Estimates for ideal, clean interfaces

{"formula": "trigonal La₂O₃(0001)/SrGeTeO₆(112̄0) stack", "xc": "ML-estimated r²SCAN+rVV10", "separation work [J m⁻²]": 1.68}
{"formula": "Pnma Co2Si(001) on Pnnm InS(010)", "xc": "ML-estimated r²SCAN+rVV10", "remark": "this method failed a lab check: work of separation", "separation work [J m⁻²]": 2.35}
{"formula": "TiIr₃(100)/YPtSb(110) stack", "xc": "ML-estimated r²SCAN+rVV10", "remark": "this method failed a lab check: work of separation", "separation work [J m⁻²]": 3.42}
{"formula": "LaCu₂(0001)/NiS(101̄1) stack", "xc": "ML-estimated r²SCAN+rVV10", "separation work [J m⁻²]": 3.28}
{"formula": "Pm-3m SrTl(100) on Pnma CaZrO3(010)", "xc": "ML-estimated r²SCAN+rVV10", "remark": "this method failed a lab check: work of separation", "separation work [J m⁻²]": 1.59}
{"formula": "PaAs₂(001)/Ag(110) stack", "xc": "ML-estimated r²SCAN+rVV10", "separation work [J m⁻²]": 1.51}
{"formula": "AuSn₄(110)/TiC(100) stack", "xc": "ML-estimated r²SCAN+rVV10", "separation work [J m⁻²]": 1.55}
{"formula": "Ti₃Al(0001)/Al(110) stack", "xc": "ML-estimated r²SCAN+rVV10", "separation work [J m⁻²]": 3.14}
{"formula": "Fm-3m KF(100) on P-3m1 CaO2H2(0001)", "xc": "ML-estimated r²SCAN+rVV10", "separation work [J m⁻²]": 0.38}
{"formula": "Mo₂C(111)/Ca(001) interface", "xc": "ML-estimated r²SCAN+rVV10", "remark": "this method has passed no lab check, and failed one on pairs that react", "ideal work of separation (W_sep) [J m⁻²]": 2.25}
{"formula": "Fm-3m Fe3Al(100) on Fd-3m Co3O4(100)", "xc": "ML-estimated r²SCAN+rVV10", "remark": "this method failed a lab check: work of separation", "separation work [J m⁻²]": 4.24}
{"formula": "P4/mmm MnPt(110) on P63/mmc Tc(10-11)", "xc": "ML-estimated r²SCAN+rVV10", "separation work [J m⁻²]": 4.65}